Surrogate-model predictions

Formula	Functional	Remark	Interfacial work of separation [J/m^2]
TiS$_{2}$(0001) [P-3m1] covered by Bi$_{2}$MgO$_{6}$(101) [P4$_{2}$/mnm]	surrogate r2SCAN+rVV10	-	0.49
Fm-3m KCl(100) on P42/mmc PtS(001)	surrogate r2SCAN+rVV10	-	0.21
Pt(001)/La$_{2}$SiO$_{5}$(−101) interface	surrogate r2SCAN+rVV10	this method failed a lab check: a work of adhesion's change between two substrates	1.18
KMgF$_{3}$(100) [Pm-3m] covered by MoN(10-10) [P6$_{3}$mc]	surrogate r2SCAN+rVV10	this method failed a lab check: work of separation	0.88
Be(10-10) [P6$_{3}$/mmc] covered by Sr(10-10) [P6$_{3}$/mmc]	surrogate r2SCAN+rVV10	-	2.01
PtS(100) [P4$_{2}$/mmc] covered by InAs(110) [F-43m]	surrogate r2SCAN+rVV10	-	1.23
Al$_{2}$O$_{3}$(11-23) [R-3c] covered by YTaO$_{4}$(001) [P2/c]	surrogate r2SCAN+rVV10	-	1.57
Ca$_{4}$Sb$_{2}$O(001) [I4/mmm] covered by V$_{2}$C(111) [Pbcn]	surrogate r2SCAN+rVV10	this method failed a lab check: work of separation	1.52